crystal; symmetry; system; method; remark; result
Si11O21; P3_121, no. 152; absolute temperature 300 K; ML-r2SCAN; -; isotopically pure lattice thermal conductivity 4.0 W/(m K)
Be2CdSe3; Cc, no. 9; -; ML-r²SCAN+rVV10; -; mean lattice thermal conductivity with one isotope of each element at 300 K by the Boltzmann equation in r2SCAN 9.1 W/(m K)
Pnma GdAlO3(001) on Cmc21 HfGeTe4(010); -; -; ML-r²SCAN+rVV10 with HSE06 band edges; 4f levels left out; valence offset (film less substrate) -2.86 eV
amorphous Si69Al23Y8 oxide; -; -; ML-r²SCAN with HSE06's shift; "a learned potential made the glass; this method failed a lab check"; estimated Tauc gap 6.67 eV
Sr6Ca2Sc4Sn3; Pm; -; ML-r2SCAN; -; bulk modulus 27.5 GPa
PaInO4; I4_1/amd, no. 141; (001) slab, from the bulk band edges; ML-r2SCAN; -; ionization energy 6.95 eV
Bi2CeRb3S6; C2/m, no. 12; -; ML-HSE06; -; estimated band gap 2.71 eV
TaFe6Si4Pd; Immm, no. 71; (010) slab; ML-r2SCAN; -; work function 4.66 eV
6H-SiC (0001)–Ca5Ge3 interface; -; -; ML-r2SCAN; -; interface energy 1.61 J/m²
Mn5CaLi3F21; P1, no. 1; -; ML-r²SCAN+U; without LO-TO splitting; highest zone-center phonon frequency 666 cm-1
ErMnO3; Pnma; at 300 K; ML-r²SCAN+U; -; isotopically pure lattice thermal conductivity 5.2 W/(m K)
W; Pm-3n, no. 223; dilute Al dopant; ML-r2SCAN; -; heat of solution from its element 0.01 eV